Estimated by a model fitted to DFT

{"compound": "wurtzite GaN", "space_group": "P63mc", "system": "W on Ga's site next to interstitial F", "method": "ML-HSE06", "remark": "shallow levels aren't counted", "CBM-referenced depth of ε(+1/0) [eV]": 0.86}
{"compound": "hexagonal La2O3", "system": "Cl on O moving with a neighbouring V_O with charge +3", "method": "ML-r2SCAN", "migration enthalpy [eV]": 1.28}
{"compound": "HfZrO4", "space_group": "Pc", "system": "1NN complex of Ta at a site normally held by Hf with the I-on-O substitution, an ordered alloy", "method": "ML-predicted HSE06", "remark": "shallow levels aren't counted", "ε(0/-1) above the valence band maximum [eV]": 4.68}
{"compound": "4H-SiC", "system": "nearest-neighbor pair of an extra, interstitial N atom and Sc substituting for Si", "method": "surrogate HSE06", "binding energy of the complex formed via Sc_Si(0) + N_i(+1) → Sc_Si–N_i(+1) [eV]": 1.35}
{"compound": "orthorhombic Si2N2O", "system": "nearest-neighbour configuration of substitutional Hf on the Si site and substitutional B on the Si site", "method": "ML-HSE06", "binding energy (positive if they attract) (between neutral defects) [eV]": 0.53}
{"compound": "β-Ga2O3", "system": "Sn_Ga-F_i pair", "method": "ML-estimated HSE06", "reaction energy gain for Sn_Ga(+1) + F_i(-1) → Sn_Ga–F_i(0) [eV]": 0.63}
{"compound": "CdTe", "space_group": "F-43m", "system": "vacancy-mediated Ca diffusion, zinc-blende, on Cd's site, paired with a vacancy of Cd, charge -2", "method": "surrogate HSE06", "migration barrier [eV]": 1.31}
{"compound": "wurtzite ZnO", "system": "K on Zn's site next to Ta on Zn's site", "method": "surrogate HSE06", "energy gain upon K_Zn(-1) + Ta_Zn(+3) → K_Zn–Ta_Zn(+2) [eV]": 1.42}
{"compound": "bulk 2H-WSe2", "system": "vacant W site and Sc substituting for W side by side", "method": "surrogate HSE06", "remark": "shallow levels aren't counted", "transition level for -2/-3 relative to the VBM [eV]": 1.15}
{"compound": "BAs", "system": "Cd_i in the +2 charge state, zinc-blende", "method": "estimated HSE06", "kinetic barrier to long-range diffusion [eV]": 1.37}
{"compound": "sapphire (Al2O3)", "system": "one F atom in place of a host O atom adjacent to the Mo_Al substitutional defect", "method": "ML-estimated HSE06", "binding energy evaluated at the conduction band's bottom [eV]": 2.32}
{"compound": "cuprite Cu2O", "system": "Si at an O site next to interstitial C", "method": "ML-estimated HSE06", "reaction energy gain for Si_O(0) + C_i(+2) → Si_O–C_i(+2) [eV]": 1.55}
{"compound": "monoclinic HfO2", "system": "Cu_i interstitial paired with interstitial fluorine", "method": "ML-HSE06", "binding energy at E_F = the host's own trapped hole's level [eV]": -0.32}
{"compound": "ZnTe", "system": "Be atom at an interstitial site with charge +2, zinc-blende", "method": "estimated r2SCAN", "migration energy [eV]": 0.51}
{"compound": "YF3", "system": "O on the F site paired with a F vacancy in the +2 charge state, orthorhombic", "method": "surrogate r2SCAN", "migration barrier [eV]": 0.57}
{"compound": "wurtzite AlN", "space_group": "P63mc", "system": "Fe on Al's site next to a vacancy of Al", "method": "ML-estimated HSE06", "remark": "shallow levels aren't counted", "0/-1 level relative to the VBM [eV]": 1.92}
{"compound": "germanium", "system": "vacancy-mediated Si_Ge (V_Ge partner) in the 0 charge state", "method": "ML-estimated r2SCAN", "rate-limiting migration barrier [eV]": 1.01}
{"compound": "zinc-blende InP", "system": "calcium replacing an indium atom paired with substitutional zinc on the indium sublattice", "method": "surrogate HSE06", "remark": "shallow levels aren't counted", "transition level above valence band (-1/-2) [eV]": 0.31}
{"compound": "zircon-type HfSiO4", "system": "As substituting for O paired with a Ni_i interstitial", "method": "surrogate HSE06", "remark": "shallow levels aren't counted", "+7/+5 level relative to the VBM [eV]": 0.5}
{"compound": "litharge-type SnO", "system": "1NN complex of interstitial Li with P substituting for Sn", "method": "estimated HSE06", "remark": "shallow levels aren't counted", "ε(+2/0) − E_V [eV]": 0.23}
{"compound": "rhombohedral LaAlO3", "space_group": "R-3c", "system": "complex of one As atom in place of a host La atom and substitutional Si on the Al site at nearest-neighbour separation", "method": "ML-predicted HSE06", "energy released by the reaction As_La(-2) + Si_Al(+1) → As_La–Si_Al(-1) [eV]": 0.45}
{"compound": "rock-salt TaC", "system": "Mg_C–V_C complex", "method": "ML-predicted r2SCAN", "energy barrier for diffusion (excluding formation) [eV]": 3.93}
{"compound": "alpha-quartz SiO2", "space_group": "P3221", "system": "F on O's site next to interstitial Li", "method": "ML-HSE06", "fixed-charge binding energy (q = +2) [eV]": -1.11}
{"compound": "c-Si", "system": "sodium atom at an interstitial site next to a silicon atom at an interstitial site", "method": "ML-HSE06", "binding energy for E_F pinned at the valence band's top [eV]": -0.43}